Output of a DFT surrogate for possibly hypothetical materials:

When amorphous GaGeSe (atomic ratio Ga:Ge:Se = 49:22:29) is calculated with ML-r²SCAN+D3 (remark: a learned potential made the glass), the formation energy is -0.3 eV/atom.

When InSbO4 in C2/m is calculated with ML-r2SCAN, the electronic permittivity is 3.8.